These calculated values have been blurred a little, so none is exact.

For As replacing Ge or Si at the interface between Si0.5Ge0.5 and the Si(111) substrate (1.95×10¹⁴ cm⁻²) (remark: the alloy is an ordered stand-in), the approximate HSE06 energy relative to the main interface site (in place of Si, in the third atomic layer of Si) is about 0.0 eV.
Modelling a ZrNi2Ga/BeTe(001) Schottky junction (remark: this method failed its lab check) with approximate r2SCAN with HSE06 band edges, one finds that the hole barrier is 0.31 eV.
For vacancy-assisted diffusion of substitutional tungsten on titanium sites in titanium oxide (TiO2) (I41/amd, anatase, doubly negative), the migration barrier (along [1 0 0]) at the approximate HSE06 level of theory is about 3.1 eV.
The approximate r2SCAN value of the solute-vacancy binding energy (positive if they attract) for Cr migration by the vacancy mechanism in Ag (Fm-3m, fcc, on Ag's site, paired with a vacancy of Ag) is about -0.04 eV.
Checked the approximate HSE06 binding energy (positive if they attract) (between neutral defects) for a nitrogen-for-sulfur substitution next to a niobium-for-tungsten substitution (N_S–Nb_W) in 2H-WS2 (P63/mmc) and got about 0.46 eV.
Density functional theory with approximate r2SCAN puts the segregation energy at the deepest site for Se-doped Ru at 550 K at about -1.69 eV.
Evaluating the free energy of segregation to grain boundaries for Se in Cu at 800 K with approximate r2SCAN gives -0.72 eV.
